Estimates, from a fitted model

For each compound: ML-estimated lattice thermal conductivity [W/(m K)]; ML-estimated enthalpy of formation [eV/atom]
YNO4 | 4.45, -1.79
TmTl6CuHg10Se15 | 0.273, -0.38
Mg3GaSb3 | 2.00, -0.36
KIn6Pt4 (P-6m2) | 1.79, -0.51
Nb0.0728Ce0.8372Os4Sb11.97 | 1.78, -0.24
Na11Ga6As9 | 1.47, -0.51
ZrNi0.6Rh0.4Ge | 7.0, -0.91
Al2PbS4 | 1.89, -1.10
Sr(MgAs)2 | 5.8, -1.08
BaBe2Sb2 | 4.69, -0.49
ZrCo0.82Ir0.18Sb | 10.1, -0.84
Mg2.85Ba0.15Sb1.5Bi0.49Te0.01 | 0.89, -0.52
HfAgIn | 4.23, -0.23
BaHg2Sb2 | 0.87, -0.50
Ba5Al2Sb6 | 0.79, -1.00
MgSnSb2 | 4.89, -0.21
YbFe2Sb2 (P-3m1) | 3.31, -0.42
Cu0.002Ag0.008Bi2Te2S (R-3m) | 0.86, -0.22
EuCuSb0.7Te0.3 | 1.94, -0.90
Co0.95Cu0.05Sb2 | 3.83, -0.15
Sc2Se3 | 2.87, -1.91
SrCu2Te2 | 1.03, -0.81
Eu(ScSe2)2 | 2.33, -2.03
Hf3Sn0.75Ga0.25 | 3.44, -0.40
Hf3Te4.57Ga2Se0.43 | 1.93, -0.86
MgSi0.2Sb2Te0.8 | 1.22, -0.38
Al3Os | 5.5, -0.48
VAs2Te (Im-3) | 4.69, -0.34
In0.1Fe0.9Sb | 2.07, -0.09
Ce0.91Fe2.4Ru1.6Sb11.97 | 1.56, -0.27
CePt2Pb2 | 1.83, -0.71
AlP0.4Sb0.6 (F-43m) | 21.2, -0.45